compound, space group, theory, interband ε2 (0.5 eV)
Sr6La6Sb4PdPt, "P-62m, no. 189", ML-r2SCAN meta-GGA, 33.0
CaPt2HfAl2 intermetallic, "P-3m1, no. 164", ML-r2SCAN meta-GGA, 40.3
LaEuGa8Ag8 intermetallic, "P-3, no. 147", ML-r2SCAN meta-GGA, 111
Ba2Bi2O5, P4/mmm, ML-r2SCAN meta-GGA, 1.78
Ag3Ru2Ga7 intermetallic, "Cmmm, no. 65", ML-r2SCAN meta-GGA, 43.2
lanthanum rhodium boride La2RhB2, "P63/mmc, no. 194", ML-r2SCAN meta-GGA, 39.2
palladium oxide Pd2O5, "C2/c, no. 15", ML-r2SCAN meta-GGA, 26.3
cobalt gallium germanide Co6GaGe, "Fm-3m, no. 225", ML-r2SCAN meta-GGA, 51
YZrCoCu intermetallic, "F-43m, no. 216", ML-r2SCAN meta-GGA, 60
Th2WIn intermetallic, "P31m, no. 157", ML-r2SCAN meta-GGA, 74
ReAu4Sr intermetallic, "C2/m, no. 12", ML-r2SCAN meta-GGA, 44.5
Sc3GaAl3 intermetallic, "Imm2, no. 44", ML-r2SCAN meta-GGA, 42.9
barium cobalt arsenide BaCo10As6, "Pnma, no. 62", ML-r2SCAN meta-GGA, 51
SrLaNi2 intermetallic, "Amm2, no. 38", ML-r2SCAN meta-GGA, 44.8
Ba8Zn3Bi16PdPt4, I-4m2, ML-r2SCAN+rVV10, 54
SrZr3AlIr2Pd, "C2/m, no. 12", ML-r2SCAN meta-GGA, 57